Surrogate-model predictions

crystal; symmetry; case; method; remark; charge-state transition level (-3/-1) under the CBM [eV]
HfSiO4; I41/amd; C on O's site next to P on Hf's site; surrogate DFT-HSE06; shallow levels aren't counted; 1.64